Estimated by a model fitted to DFT

Calculations on layered antiperovskite Na₄OI₂(001) on cubic Ca₃SnO(110) with surrogate r2SCAN+rVV10 yield an ideal work of separation (W_sep) of 0.3 J/m².
Calculations on cubic ruthenium aluminide (100) on rhombohedral SrSn₂As₂(0001) with surrogate r2SCAN+rVV10 yield an ideal work of separation (W_sep) of 3.4 J/m².